| Formula | Symmetry | Method | Electronic permittivity |
|---|---|---|---|
| ordered K$_{0.75}$Na$_{0.25}$SbN$_2$ | #122 | ML-hybrid DFT (HSE06) | 4.47 |